Compound, Space group, Theory, Static dielectric constant ε0
Sr₂Mg(PO₄)₂, C2/m, ML-r²SCAN and HSE06, 8.9
ZnCd2S3, Cmc21, ML-HSE06, 8.5
ArZn4TeSe3S2, C2/m, ML-r²SCAN and r²SCAN+rVV10, 10.4
NbZrDyO₆, P4₂nm, ML-r²SCAN+U and HSE06, 34.5
NaSnNbO₅, P2₁/c, ML-r2SCAN, 18.4
LiMgAlF6, P-421m, ML-r2SCAN, 5.95
NaBrF6, C2/m, ML-r²SCAN and HSE06, 5.69
Ta2Nb3Cu9Ge3Rh4O33, C2221, ML-PBEsol+U, 26.9
NaBO2, I-42d, ML-r2SCAN, 7.8
Ba₃GeTe₄, Pmn2₁, ML-r²SCAN and r²SCAN+rVV10, 20.0
Sr5Sn2P6, Pbam, ML-r²SCANh, 15.0
UTiAs₂O₁₀, Fddd, ML-r2SCAN, 13.8
PTeI, R3m, ML-HSE06+D3, 51.6
KVS₂, P6₃/mmc, ML-r2SCAN, 13.5
RaPtH₆, R3̄m, ML-r²SCAN and r²SCAN+rVV10, 8.8
BaCu8Mg2V6O26, Pm, ML-r2SCAN, 12.1